Estimates, from a fitted model

For each compound: ML-estimated hardness H [HV]; ML-estimated Debye temperature [K]; ML-estimated thermal conductivity [W/(m K)]
MnCrCo is 468 451 15.0
Nd2TaHoO7 is 868 420 1.07
CaCrS3 is 368 368 1.49
Sm0.95Ce0.05 [R-3m] is 66 161 6.9
MnPtC is 638 311 9.0
CuNi2Se3 is 174 248 7.5
SmNb10Ru2 [I4/mmm] is 515 283 15.3
Gd2Ga is 238 215 6.0
FeSnS [P21/c] is 366 357 3.83
TmMn12 [Fm-3m] is 684 415 6.2
YNiN is 905 407 16.2
Ni6Sn5 is 599 320 28.8
MgSnRh6 [P4/mmm] is 313 330 26.3
LiOs3 is 633 359 41.7
Ti0.9Rh0.1 is 402 332 7.0
HfTi2 is 281 286 17.8